Formula  Method  Remark  Ideal work of separation [J/m2]
CrOI bilayer  ML-r²SCAN+rVV10  this method failed a lab check  0.265
InAsS3 bilayer  ML-r²SCAN+rVV10  this method failed a lab check  0.270
Nb2AgSe4 bilayer  ML-r²SCAN+rVV10  this method failed a lab check  0.413
HgCdAsBr bilayer  ML-r²SCAN+rVV10  this method failed a lab check  0.356